{"formula": "Li4Cl3F", "sg": "Pmn21", "xc": "ML-DFT (r2SCAN)", "electron effective mass m_e* along the c direction [m0]": 0.51}
{"formula": "hexagonal Y3GeScS7", "sg": "P63", "case": "at 300 K", "xc": "ML-DFT (r2SCAN)", "median lifetime of heat-carrying phonons [ps]": 6.4}
{"formula": "orthorhombic Pd4AlRe7", "sg": "Pmm2", "xc": "ML-DFT (r2SCAN)", "volumetric mass density [g/cm³]": 16.5}
{"formula": "orthorhombic Ga2GeO5", "sg": "Pnnm", "case": "oxygen vacancy (VO)", "xc": "ML-r²SCAN, against HSE06's band edges", "distance of the deepest charge transition level from the closer band edge [eV]": 1.70}